Rough figures, taken from calculations and perturbed at random.

Entry for the Ga_Si defect with 2 Ge and 2 Si in its coordination shell at site 1 in plane 2 of the Si0.5Ge0.5/a-Ti0.50(Si,Ge)0.50 junction (wide sample 7): approximate r²SCAN (VASP, relaxed, k points: 3) segregation energy relative to the bulk = -0.62 eV.
For the metastable charge-state transition level (+2/+1) under the CBM for the vacancy-N pair (V_In–N_P) in indium(III) phosphide (remark: N_P–v_In(+1) can rearrange into a lower defect; the host may rearrange around N_P–v_In(+1); N_P–v_In can rearrange into a lower defect), the approximate HSE06 value is 1.20 eV.
This section concerns Fe substituting for Ga or In at the In0.25Ga0.75N/GaN(0001) interface (at a coverage of 2.85 × 10¹⁴ atoms cm⁻²) (remark: a nearly equal site gives another shift), whose segregation energy from bulk In0.25Ga0.75N in approximate HSE06 is -0.06 eV.
The approximate r²SCAN+rVV10 with HSE06 band edges valence band lineup (PbFI measured from LaOCl) for LaOCl on PbFI (remark: this method failed a lab check: barrier for holes) is about 1.06 eV.
With exchange and correlation described by approximate r²SCAN, the E_m (3D, upper bound) for Be migration by the interstitial mechanism in SiC (P63mc, 4H, charge +2) is about 2.38 eV.
For the barrier height Φ_Bp for crystalline Nb3Ca on amorphous Al2O3 with 7 O/nm² between them (remark: a learned potential made the glass; doubtful), the approximate r²SCAN with HSE06 band edges value is 4.58 eV.
As for a bilayer with WSTe on top of GeSe, the conduction band lineup (WSTe measured from GeSe) with approximate r²SCAN+rVV10 with HSE06 band edges comes out at about 0.35 eV.
With exchange and correlation described by approximate HSE06, the charge-state transition level (+1/-1) referenced to the VBM for the La-Al pair (La_Zr–Al_Si) in zircon (ZrSiO4) (remark: the host may rearrange around Al_Si–La_Zr(+1)) is 0.59 eV.
Turning to interstitial hydrogen at the interface of GaAs grown on (001)-oriented germanium (at a coverage of 1.55 × 10¹⁴ atoms cm⁻²) (remark: another sort of site lies lower), the approximate r²SCAN dopant segregation energy (interface minus Ge bulk) amounts to -0.12 eV.
For the As-As pair (As_Ge–As_Ge) in rutile germania (P42/mnm, #136), the binding energy for As_Ge′ + As_Ge• → (As_Ge-As_Ge)× (> 0 is attractive) expected from approximate HSE06 is about 0.5 eV.
We report the approximate r²SCAN+rVV10 with HSE06 band edges valence band lineup (HfO2 measured from PbZrO3) for the HfO2(111) [Fm-3m]/PbZrO3(011) [Pbam] heterojunction as about -1.2 eV.
Note that the approximate r²SCAN (VASP, relaxed, spin orbit: False) Φ_Bn shift for Sb in a void of the film (site 2, with 2 Ti and 7 Si as neighbours) at a contact of amorphous Ti0.50Si0.50 on Si, sample 10 is -0.01 eV.
Density functional theory with approximate HSE06 puts the binding energy for neutral defects (> 0 is attractive) for interstitial H next to interstitial H in wurtzite AlN (P63mc) at about 3.5 eV.
System: CuAl2/GaN(000-1) (remark: this method failed its lab check); functional: approximate r²SCAN with HSE06 band edges; barrier height Φ_Bn: 0.36 eV.
Note on a vacancy of O next to a vacancy of O in hexagonal La2O3 (P-3m1) (remark: v_O–v_O(+4) may not be converged): binding energy for Fermi level at the host's own trapped hole's level (> 0 is attractive) with approximate HSE06 is about -0.33 eV.
In approximate r²SCAN, the migration barrier E_m in the [1 -1 1] direction associated with interstitial Na (Na_i) diffusion in garnet Y3Al5O12 (1+ charge state) is 0.13 eV.
